Estimates, from a fitted model

# ML-estimated forbidden gap [eV]; ML-estimated bulk modulus [GPa]; ML-estimated enthalpy of formation ΔH_f [eV per atom]; ML-estimated coefficient of thermal expansion [10⁻⁶/K]
TlCu3TiTe4 | 1.03, 35, -0.39, 13.9
aluminum iron selenide (Al2FeSe4) | 1.93, 41, -0.9, 9.4
Li2Se0.96Te0.04 | 3.63, 34, -1.4, 26.3
Ba2S3O8 (#186) | 5.52, 39, -2.2, 18.3
AgHg0.75Cd0.25BiS3 | 1.36, 44, -0.28, 13.9
Al4ZnSb4O | 1.01, 60, -0.57, 7.3
MgNa3B5O10 | 4.51, 53, -2.6, 17.9
MgTe0.99S0.01 | 3.54, 40, -1.1, 4.5
La4.75Y0.25Cu6.33S7O4 | 2.14, 80, -2.0, 13.9
Pr4S3O4 | 2.55, 90, -3.1, 11.2
BaCa2Fe2As4Ag2 | 0.43, 57, -0.70, 15.6
KBaAsS4 | 2.93, 21, -1.2, 23.5
Ba2CoAg2(SO)2 | 1.70, 65, -1.5, 16.0
Mn3Mo0.7Te0.3O6 | 2.37, 120, -2.0, 10.8
PtGeO3 | 2.54, 90, -1.3, 7.2
Si0.38Ge0.62Ru | 0.21, 190, -0.48, 9.3
europium bromide (EuBr2) | 3.53, 29, -2.4, 23.9
TbAs2BiO8 | 3.71, 120, -2.0, 7.2
calcium titanium oxide (CaTi4O9) | 3.22, 170, -3.3, 9.2
europium hafnium sulfide (EuHfS3) | 1.22, 73, -2.1, 10.4
calcium tin sulfide (Ca0.48Sn0.52S) | 1.59, 49, -1.4, 15.3
SnS1.41Te0.59 (P-3m1) | 1.30, 29, -0.42, 11.9
Zn3Fe2S6 | 1.60, 62, -0.78, 9.2
potassium cesium platinum chloride (K1.2Cs0.8PtCl4) | 2.16, 13, -1.6, 44.1